A machine-learned model estimated all of the following values to approximate the stated functional; they are not calculations or measurements. Some random noise has been added.

Modelling one Li atom in an interstitial position added to the dopant-decorated vacancy C2V in silicon (remark: all defects neutral) with ML-predicted HSE06, one finds that the interstitial trapping energy is 2.6 eV.
In the ML-predicted r2SCAN+rVV10 description of CuAu(101)/CrB-type TaB(111) with 12.9 atoms of F per square nanometre between film and substrate (remark: this method has passed no lab check, and failed one on pairs that react), the film-substrate work of separation (including relaxation, with the impurity remaining on the surface where it is more stable) is 0.4 J/m2.
Question: For a cluster of three B substituted next to a vacancy in silicon after capturing a single Li interstitial (remark: all defects neutral), what is the incremental interstitial binding energy in ML-predicted HSE06? Answer: 1.9 eV.
What does ML-predicted r2SCAN+rVV10 give for the work of separation of the Pt(001)/rutile-type RuO2(101) boundary decorated with P at a dose of 9.6e14 cm^-2 (remark: this method has passed no lab check, and failed one on pairs that react)? 2.6 J/m².
[ML-predicted HSE06] The defect-pair binding energy (all species neutral, positive for attraction) for C containing a single B interstitial and Au at an interstitial site as nearest neighbours is about 3.1 eV.
If ML-predicted r2SCAN is used for the N interstitial at the interface of Rh on Si(001) (remark: an idealized interface), the resulting segregation energy (best interface site versus semiconductor bulk, negative values favour pile-up) is about -1.1 eV.
Here the sequential binding energy (energy with which the preformed neutral cluster holds one further neutral interstitial) for the F_i defect bound to a dopant-vacancy complex of composition Ga3V in silicon is given by ML-predicted HSE06 as 3.02 eV.
